## triclinic Pa3Tl2Sb3Pb6Se15 (P-1)
ML-r2SCAN+rVV10 results
mean electron mass: 4.3 m_e

## amorphous Ge19C67Se14
ML-r2SCAN with HSE06's shift results
remark: a learned potential made the glass; this method failed a lab check
estimated Tauc gap: 2.53 eV

## rhombohedral sodium rubidium indium fluoride Na2RbInF6 (R3)
ML-r²SCAN results
energy of formation: -2.96 eV/atom

## amorphous aluminum silicon lithium strontium oxide (Al0.77Si0.18Li0.03Sr0.02O1.55)
ML-r2SCAN+rVV10 results
remark: a learned potential made the glass
density: 2.99 g/cm³

## monoclinic Sr2Mg2PtPbO8 (C2/m)
ML-r2SCAN0 results
estimated band gap: 4.11 eV

## amorphous Te-Ge-Sr (30 at.% Ge and 19 at.% Sr, balance Te)
ML-r2SCAN+D3 results
remark: a learned potential made the glass
formation energy: -0.42 eV/atom

## β-Ga0.5Al1.5O3/β-Al1.25In0.5Ga0.25O3 heterostructure, (001) orientation, at the in-plane lattice constant of β-Al0.5Ga1.5O3
an ML model of a dielectric-dependent hybrid + SOC results
remark: this method failed a lab check
hole barrier from the first layer into the second: -0.29 eV

## bilayer CuSeI
ML-r2SCAN+rVV10 results
remark: this method failed a lab check
work of separation: 0.293 J/m²

## In0.625Al0.375As0.6875Sb0.3125/Al0.5In0.5As heterostructure, (001) orientation, at the in-plane lattice constant of GaSb
ML-HSE06 + SOC results
remark: this method failed a lab check
electron barrier from the first layer into the second: 0.04 eV

## amorphous Ta5Se48S47
ML-r2SCAN with HSE06's shift results
remark: a learned potential made the glass; this method failed a lab check
estimated Tauc gap: 1.66 eV

## monoclinic dizinc pyrophosphate (C2/m), (110)-oriented surface
ML-r²SCAN results
ionization energy: 7.70 eV

## triclinic Ca4Nb6Ge2O21 (P-1)
ML-r²SCAN results
remark: without LO-TO splitting
top optical phonon: 881 cm-1

## rhombohedral intermetallic Ba5La5Mg8Pd2 (R-3m)
ML-r²SCAN results
bulk modulus: 23.5 GPa

## amorphous In67Pd33 oxide
ML-r²SCAN results
remark: a learned potential made the glass
static dielectric constant: 16.2

## monoclinic strontium tin sulfide SrSn3S4 (Pm), manganese replacing tin
ML-r2SCAN+rVV10 with HSE06 band edges results
remark: further charges may be stable
transition level above valence band (0/-1): 0.88 eV

## orthorhombic intermetallic Co3Pt5 (Cmcm), (010)-oriented surface
ML-RPBE results
work function: 5.01 eV

## tetragonal Sr2Ag2NiO2Se2 (I4/mmm)
ML-r²SCAN results
bulk modulus: 76 GPa

## C16H22O10Pb2 (P-1)
ML-r²SCAN results
static permittivity: 6.02

## trigonal AgScSeS (P3m1)
ML-r2SCAN, quasi-harmonic to first order results
mean linear thermal expansion at 300 K by r2SCAN: 9.9 10⁻⁶/K

## monoclinic IrTe2I2 (C2/m), (001)-oriented surface, from the bulk band edges
ML-r2SCAN+rVV10 results
ionization energy: 5.52 eV

## Hf3Ti (Cmcm), (041) surface
ML-RPBE results
adsorption energy of CH3 by RPBE: -0.17 eV

## tetragonal Mg8Ga15AlSi8As32 (I-4)
ML-DD-r2SCANH with spin-orbit coupling results
estimated band gap: 1.71 eV

## cubic yttrium bismuth oxide Y3BiO6 (Ia-3), (111)-oriented surface
ML-r²SCAN results
ionization energy: 4.83 eV

## interface between Ni3B and 4H-SiC(0001)
ML-r²SCAN results
interface energy: 1.46 J/m²

## SrZrO3/PbSnO3 heterostructure, (001) orientation, at the in-plane lattice constant of PbSnO3
an ML model of a dielectric-dependent hybrid + SOC results
remark: this method failed a lab check
electron barrier from the first layer into the second: -1.86 eV

## triclinic Am4SiCN6Cl2 (P1)
ML-r²SCAN results
shear modulus: 33.7 GPa

## Ga2Cu3B3S9 (C2)
ML-r2SCAN+rVV10 results
mean electron mass: 0.69 m_e

## monoclinic C6H4SrF3N2Se (C2/m)
ML-r2SCAN+rVV10 results
hole mass: 4.5 m_e

## a-HfO2 with a crystalline Hf3TaC4 metal gate
ML-r²SCAN results
remark: a learned potential made the glass; this method failed a lab check
effective work function: 4.08 eV

## amorphous titanium silicon oxide (Ti0.65Si0.35O2)
ML-r²SCAN results
remark: a learned potential made the glass
static dielectric constant: 13.7

## interface between V4As3 and Ge(110)
ML-r²SCAN results
interface energy: 1.12 J/m²

## film of orthorhombic PtSi(011) on trigonal BaMg2Sb2(0001), coincidence cell 2
ML-r2SCAN+rVV10 results
remark: this method failed a lab check
work of separation: 1.29 J/m²